Surrogate-model predictions for known or invented materials (not calculations)

ML-r²SCAN with HSE06 band edges run on CdBe2N2 (I4/mcm), In(Cd) (remark: further charges may be stable) finished: (+1/0) defect level above the top of the valence band = 2.0 eV